# Neural-network predictions for materials that may not exist (not simulated directly)

When Sr3Zr4Sn(AsO4)8 [Cm] is calculated with ML-r2SCAN, the electronic permittivity by r2SCAN is 3.16.